Estimates, from a fitted model

Columns: ML-estimated m_e* [m_e]; ML-estimated Young's modulus [GPa]; ML-estimated mean atomic volume [Å³ per atom]; ML-estimated thermal conductivity [W/(m K)]; ML-estimated Debye temperature Θ_D [kelvin]
Li3Cs3Zn12As10: 0.222 73 21.8 1.57 274
Pb0.98Eu0.02Te: 0.057 60 33.3 1.90 167
AlFeMg3O6: 9.6 233 9.97 7.3 727
Pb0.5Sn0.5Se: 0.077 63 27.7 0.95 184
CdRh2Se4: 0.223 75 21.3 3.61 220
Ga2NiTe4: 0.54 47.1 27.2 2.43 186
Cd0.9775Cu0.1725In1.7Sn0.15O4: 0.246 134 13.14 4.67 370
O10SrTi3Y2: 1.15 240 11.93 1.72 576